Task: estimate the ML-r2SCAN with HSE06 band edges result for a chlorine dopant on an oxygen site (ClO) in ZnBe$_4$O$_5$ in I$\bar{4}$ (remark: further charges may be stable).
Answer: (+/0) level relative to the valence band maximum 6.03 eV

Q: What does ML-r2SCAN+rVV10 give for 1L-antimonene supported on VTe$_2$?
A: The unrelaxed work of adhesion is 0.24 J/m².

Task: estimate the ML-r²SCAN result for Mg$_6$Mn$_2$B$_3$Ru in P4mm (remark: without LO-TO splitting).
Answer: highest Γ-point phonon frequency 673 cm-1

Task: estimate the ML-HSE result for C$_4$W$_6$O$_{19}$ in I23.
Answer: predicted E$_{gap}$ 0.56 eV

Task: estimate the ML-r²SCAN result for Ba$_2$PtSnO$_6$ in R$\bar{3}$m.
Answer: rigidity modulus 54 GPa

Task: estimate the ML-r²SCAN result for ZrTi$_2$Zn$_3$Cu$_6$O$_{12}$ in P2/m.
Answer: predicted E$_{gap}$ 1.37 eV

Q: What does ML-r2SCAN+rVV10 give for zinc tungsten germanium indium oxide glass (Zn$_{0.68}$W$_{0.15}$Ge$_{0.12}$In$_{0.05}$O$_{1.445}$) (remark: a learned potential made the glass)?
A: The mass density is 5.87 g cm⁻³.

Task: estimate the ML-r²SCAN result for a crystalline Rh$_3$Hf/amorphous ZrO$_2$ stack (remark: a learned potential made the glass; this method failed a lab check).
Answer: WF_eff 4.28 eV

Q: What does ML-r²SCAN give for glassy Zr-Hf (14 at.% Hf, balance Zr) (remark: a learned potential made the glass; the modulus is about 15% above a fully relaxed glass's)?
A: The elastic modulus (E) is 65 GPa.

Q: What does an ML model of the study of adsorption in HSE06 (starting from r2SCAN's structures) give for the (1 0 3) face of Y$_2$Co$_5$Ga$_9$ in I4/mmm?
A: The HSE06-calculated hydrogen adsorption energy ΔE_H is -0.70 eV.

Q: What does ML-r²SCAN give for a-SiO$_2$/(Ge,Yb)O$_x$/a-HfO$_2$ (Ge:Yb = 50:50 in the interlayer) (remark: a learned potential made the glass; this method failed a lab check; the HfO2 is largely crystalline)?
A: The threshold voltage shift is -0.124 V.

Q: What does ML-r²SCAN give for LaSc2Mg9 in F-43m?
A: The K$_0$ is 42.2 GPa.

Task: estimate the ML-r²SCAN result for Dy$_2$GaSi$_3$AsPd$_3$ in P6/mmm (remark: 4f levels left out).
Answer: predicted E$_{gap}$ 0.00 eV

Task: estimate the ML-r²SCAN result for the (2 0 1) face of Li$_2$Ga in C2/m.
Answer: vacuum work function 2.90 eV

Task: estimate the ML-HSE result for an iodine dopant on an oxygen site (IO) in LuNbO$_4$ in I4$_1$/a (remark: further charges may be stable).
Answer: (0/-) level relative to the valence band maximum 4.39 eV

Q: What does ML-r2SCAN+rVV10 give for 1L-α-In$_2$Se$_3$ (octahedral In down) supported on Al(110)?
A: The unrelaxed work of adhesion is 1.70 J/m².

Task: estimate the ML-r²SCAN result for LiLuCl4 in P21.
Answer: ion-clamped dielectric constant 2.90

Task: estimate the ML-r2SCAN+rVV10 result for orthorhombic TiSi(001) grown on hexagonal Re(0001) (remark: this method failed a lab check).
Answer: interface separation energy 4.06 J/m²

Q: What does ML-HSE give for the (001) surface of La2ZrS5 in Pnma (from the bulk band edges)?
A: The ionization potential is 6.17 eV.

Task: estimate the ML-r2SCAN+rVV10 with HSE06 band edges result for Cmcm YGe(010) on I-42d CuBSe2(101) (remark: this method failed a lab check).
Answer: n-SBH 1.40 eV

Task: estimate the ML-r2SCAN+rVV10 result for 1L-WSSe (S side down) supported on RhTe$_2$.
Answer: unrelaxed work of adhesion 0.31 J/m²

Task: estimate the ML-r²SCAN result for a largely disordered Lu/amorphous ZrO$_2$ stack, with 2 interfacial O atoms per nm² (remark: a learned potential made the glass).
Answer: unrelaxed W$_{sep}$ 5.53 J/m²

Q: What does ML-r²SCAN give for paired B-on-Al and Al-on-B antisites in Al$_7$B$_{18}$ in R$\bar{3}$m (charge: 0)?
A: The defect formation energy E$_{form}$ of a closely spaced antisite pair is 2.98 eV.

Q: What does ML-r2SCAN+rVV10 give for Y24TcSb7Se48 in Cm?
A: The ΔE$_f$ is -1.66 eV atom⁻¹.